Values estimated by a neural network for materials that may not exist (not calculations):

[ML-HSE06] Ba-Tc-Ni-Rh compound Ba₆Tc₂NiRh₃ (#164): predicted band gap = 0.00 eV
[ML-HSE06 with spin-orbit coupling] Na2SnF6 (P63mc): predicted band gap = 7.88 eV
[ML-HSE06] lutetium plutonium oxide (LuPuO₄) (#141): predicted band gap = 1.81 eV
[ML-HSE06] thallium aluminum vanadium oxide (TlAlV₂O₈) (#12): predicted band gap = 3.80 eV
[ML-HSE06] SrInSi₂As₈ (#14): predicted band gap = 1.07 eV
[ML-HSE06] Hg₄SiSe₆ (#9): predicted band gap = 0.86 eV
[ML-HSE06] Cs₃CS₃Cl (#167): predicted band gap = 3.90 eV
[ML-HSE06] Al2Se2O (I41/amd): predicted band gap = 2.91 eV
[ML-HSE06] beryllium tin fluoride (BeSnF₄) (#11): predicted band gap = 5.56 eV
[ML-G0W0 with spin-orbit coupling] ordered MgSe₀.₈S₀.₂ (#71): predicted band gap = 3.44 eV
[ML-HSE06] Mn₂Zr₃W(PO₄)₆ (#146): predicted band gap = 2.15 eV
[ML-HSE06] MgBeSiO₄ (#63): predicted band gap = 6.98 eV
[ML-HSE06] Na3AgU2In6 (Immm): predicted band gap = 0.00 eV
[ML-HSE06] GdSi₂BiO₂ (#166): predicted band gap = 0.59 eV
[ML-DD-RSH-CAM with spin-orbit coupling] KNa5AlAs3 (P-3): predicted band gap = 1.59 eV
[ML-HSEsol] Ag2S2O7 (C2/c): predicted band gap = 4.35 eV
[ML-HSE06] SrSbS2I (P21/m): predicted band gap = 2.28 eV
[ML-G0W0 with spin-orbit coupling] dysprosium yttrium oxide (Dy₁₁Y₅O₂₄) (#1) (remark: 4f levels left out): predicted band gap = 6.04 eV
[ML-HSE06] lead lutetium oxide (Pb₃Lu₂O₆) (#167): predicted band gap = 3.46 eV
[ML-HSE06] thallium copper tantalum sulfide (TlCu₂TaS₄) (#40): predicted band gap = 2.74 eV
[ML-HSE06] RbSr3Np3Pb3Br25 (Cmce): predicted band gap = 2.15 eV
[ML-DD-r2SCANH] magnesium zinc beryllium oxide (MgZnBeO₃) (#15): predicted band gap = 6.32 eV
[ML-HSE06] Te₅H₄I₂N₂O (#33): predicted band gap = 1.29 eV
[ML-HSE06] RbGdSeO (R3m): predicted band gap = 3.30 eV